Machine-learning estimates, not calculations

Task: estimate the ML-estimated r²SCAN+rVV10 result for a L12 ScRh<sub>3</sub> (110)/palmierite-type strontium orthovanadate (0001) stack (remark: this method failed a lab check: work of separation).
Answer: ideal work of separation 1.26 J/m²

Q: What does ML-estimated r²SCAN+rVV10 give for the cobalt aluminide (110)/gallium nitride (10−10) (wurtzite structure) interface (remark: this method failed its lab check)?
A: The ideal work of separation is 2.22 J/m².

Task: estimate the ML-estimated r²SCAN+rVV10 result for P-62m TaN(10-11) on P63/mmc ZrNi3(10-10).
Answer: ideal work of separation 3.67 J/m²

Task: estimate the ML-estimated r²SCAN+rVV10 result for a hexagonal titanium (10-11)/bcc chromium (100) stack.
Answer: ideal work of separation 3.69 J/m²

Task: estimate the ML-estimated r²SCAN+rVV10 result for a tetragonal titanium trialuminide (112)/cubic LaZn (110) stack.
Answer: ideal work of separation 2.28 J/m²

Task: estimate the ML-estimated r²SCAN+rVV10 result for a trigonal strontium metaantimonate (10-12)/orthorhombic Bi<sub>2</sub>GeO<sub>5</sub> (100) stack.
Answer: ideal work of separation 1.75 J/m²

Q: What does ML-estimated r²SCAN+rVV10 give for a cubic cobalt disilicide (110)/PuBr3-type dysprosium chloride (021) stack (remark: this method failed a lab check: work of separation)?
A: The ideal work of separation is 0.45 J/m².

Q: What does ML-estimated r²SCAN+rVV10 give for Pnma SrRuO3(010) on R-3m CdCN2(01-12) (remark: this method failed a lab check: work of separation)?
A: The ideal work of separation is 1.37 J/m².

Q: What does ML-estimated r²SCAN+rVV10 give for a cubic FeNi<sub>3</sub> (100)/monoclinic Nb<sub>2</sub>Se (001) stack?
A: The ideal work of separation is 2.55 J/m².

Q: What does ML-estimated r²SCAN+rVV10 give for P4/mbm Nb3Si2(110) on F-43m BeSe(100) (remark: this method failed a lab check: work of separation)?
A: The ideal work of separation is 1.76 J/m².

Task: estimate the ML-estimated r²SCAN+rVV10 result for a hexagonal vanadium diboride (10-11)/hexagonal molybdenum diselenide (0001) stack (remark: this method failed a lab check: work of separation).
Answer: ideal work of separation 0.44 J/m²

Task: estimate the ML-estimated r²SCAN+rVV10 result for Fm-3m PrH2(110) on F-43m InSb(100) (remark: this method failed a lab check: work of separation).
Answer: ideal work of separation 1.21 J/m²

Q: What does ML-estimated r²SCAN+rVV10 give for a fluorite-type nickel disilicide (110)/tetragonal Y<sub>2</sub>BiO<sub>2</sub> (103) stack?
A: The ideal work of separation is 1.17 J/m².

Q: What does ML-estimated r²SCAN+rVV10 give for a trirutile magnesium antimonate (001)/orthorhombic ScAlN<sub>2</sub> (010) [wurtzite (10-10)] stack?
A: The ideal work of separation is 2.57 J/m².

Q: What does ML-estimated r²SCAN+rVV10 give for P63/mcm Y5Si3(10-10) on P63/mmc Nb2AlC(0001)?
A: The ideal work of separation is 3.82 J/m².

Task: estimate the ML-estimated r²SCAN+rVV10 result for Pnma Pt3Ge2(100) on R-3c AlF3(11-20) (remark: this method failed a lab check: work of separation).
Answer: ideal work of separation 0.39 J/m²